Estimates, from a fitted model

For each compound: ML-estimated band gap [electronvolts]; ML-estimated point of fusion [kelvin]; ML-estimated shear modulus G [gigapascals]; ML-estimated highest optical phonon frequency [THz]
In0.99Ir0.01S is 1.84 1100 21 9.40
Gd3.21Sc0.79S6 is 1.79 1800 37 10.4
VK(IO4)2 is 2.50 760 18 27.5
Rb2Hg2S3 is 2.66 890 10 10.6
Fe2Mo2.7Te0.3O8 is 0.81 1400 51 24.0
AlSeTeTl is 1.43 1200 16 11.7
Sb2In4O11 is 3.37 1900 79 23.4
Zn0.93Mg0.07O is 3.39 2000 44 17.4
Cl4Fe2PdS5Sr3 is 1.27 1100 18 12.0
GaH7C3O2 is 5.36 380 7.5 94.0
Cl4FeN2O3 is 2.52 390 7.2 42.3
CsCdN3C3 is 6.34 460 4.7 59.5
C3CoKN3S3 is 3.27 620 9 60.4
Pb2S5SeSn2Ti is 0.97 1000 20 10.00
InHg4As1.81Br4.19 is 1.97 610 10 7.38
YbCl0.25Br0.75O is 3.42 1600 28 15.5
CeErSe3 is 1.11 1800 32 6.23
NaN0.8Br0.2O3 is 4.08 600 13 41.1
Sn0.05Te0.15Pb0.85Se0.95 is 0.29 1100 21 3.00
S6Ta2Zn is 1.08 1400 24 12.5
NaO12Se2Ta3 is 4.11 1300 40 29.8
La0.04Y1.96K0.3O2.92 is 5.76 2400 62 18.9
Gd0.04Nd0.96LuO3 is 5.45 2500 78 18.9
AsITe is 1.28 620 13 6.60
Ga2Se4Sr is 2.93 1300 21 8.60
P0.95Ta0.05 is 0.74 980 27 16.1
Ni0.97Cu0.03O is 3.54 2100 90 13.2
Ba3Eu2P4 is 0.80 1700 25 8.12
Cl3H2O9Rb is 7.87 380 8.0 51.1
Pb0.9Ca0.1S is 0.97 1200 28 5.59
GeLaNbO10Re2 is 1.66 1600 59 26.9
Ca4OCl4.8Br1.2 is 6.58 1100 17 13.0